A fitted model's guesses for possibly hypothetical materials:

crystal	symmetry	system	functional	OH adsorption energy (BEEF-vdW) [eV]
AgCaMg	P-62m	(10-11) facet	ML-BEEF-vdW, on RPBE's structures	-2.11